melt-quenched amorphous GeYAlON (21.6 at.% Ge, 10.8 at.% Y, 4.8 at.% Al, 55.3 at.% O and 7.5 at.% N) | ML-DFT-r2SCAN (remark: a learned potential made the glass) | formation energy -2.49 eV/atom
melt-quenched amorphous Se-Te-Si (35 at.% Te and 12 at.% Si, balance Se) | ML-r2SCAN+D3 (remark: a learned potential made the glass) | formation energy -0.07 eV/atom
melt-quenched amorphous SiAlTaON (19.9 at.% Si, 12.3 at.% Al, 4 at.% Ta, 54.9 at.% O and 8.9 at.% N) | ML-DFT-r2SCAN (remark: a learned potential made the glass) | formation energy -2.66 eV/atom
amorphous Mg72La28 oxynitride with 22% N | ML-DFT-r2SCAN (remark: a learned potential made the glass) | formation energy -2.40 eV/atom
melt-quenched amorphous Se-Ge-S-Te-As (28 at.% Ge, 12 at.% S, 8 at.% Te and 7 at.% As, balance Se) | ML-r2SCAN+D3 (remark: a learned potential made the glass) | formation energy -0.13 eV/atom
melt-quenched amorphous aluminum tantalum germanium oxide (Ta/(Al+Ta+Ge) = 0.3, Ge/(Al+Ta+Ge) = 0.07) | ML-DFT-r2SCAN (remark: a learned potential made the glass) | formation energy -2.99 eV/atom
melt-quenched amorphous As-Te-Sb (30 at.% Te and 26 at.% Sb, balance As) | ML-r2SCAN+D3 (remark: a learned potential made the glass) | formation energy 0.07 eV/atom
melt-quenched amorphous S-Ge-Te-Sb-Si (17 at.% Ge, 7 at.% Te, 5 at.% Sb and 4 at.% Si, balance S) | ML-r2SCAN+D3 (remark: a learned potential made the glass) | formation energy -0.21 eV/atom